Estimates for ideal, clean interfaces

Calculations on the tetragonal Nb5Te4(110)/cubic ZrRu(110) interface with ML-estimated r²SCAN+rVV10 yield a work of separation per unit area of 1.9 J/m2.
With ML-estimated r²SCAN+rVV10, we obtain for the orthorhombic Ir2Si(001)/hexagonal Ho(0001) interface a work of separation per unit area of 4.5 J/m2.